# A fitted model's guesses for possibly hypothetical materials (not first-principles results)

## DyPdSb in F-43m, (110) surface
ML-DFT-r2SCAN results
surface energy per unit area: 1.25 J m⁻²

## Ca2HfZrO6 in R3, (10-17) surface
ML-DFT-r2SCAN results
surface energy per unit area: 1.41 J m⁻²

## LiCa2RuO6 in P63/mmc
ML-DFT-r2SCAN results
E_f: -2.02 eV per atom

## Mg3Zr on amorphous HfO2
ML-DFT-r2SCAN results
remark: a learned potential made the glass
unrelaxed W_sep: 1.94 J m⁻²

## CaSn6AsPdPt2 in P-3m1, (0001) surface
ML-DFT-r2SCAN results
surface energy per unit area: 0.51 J m⁻²

## Ta2O5/La2O3-doped Al2O3 glass (8 mol% Ta2O5 and 4 mol% La2O3)
ML-r²SCAN+rVV10 results
remark: a learned potential made the glass
volumetric mass density: 3.96 g/cm3

## La2O3-Ta2O5-SiO2 glass (15 mol% Ta2O5 and 13.1 mol% SiO2, balance La2O3)
ML-r²SCAN with HSE06's shift results
remark: a learned potential made the glass; this method failed a lab check
predicted optical gap E_opt from Tauc extrapolation: 5.12 eV

## HfRbAsS in R3m, native S interstitial (S_i)
ML-r²SCAN+rVV10 with HSE06 band edges results
remark: further charges may be stable
(+/0) CTL above the VBM: 0.07 eV

## ReCd4Na5O10(001) surface in C2/m
ML-r²SCAN+rVV10 results
ionization potential (IP): 3.04 eV

## RuRhBaO6 in P312
ML-HSEsol results
predicted band gap: 1.06 eV

## TiMgHo2O6(111) surface in P21/c
ML-DFT-r2SCAN results
remark: 4f levels left out
ionization potential (IP): 6.56 eV

## FeBi2 in I4/mcm, neutral Fe vacancy, Fe-rich
ML-DFT-r2SCAN results
formation energy: -0.31 eV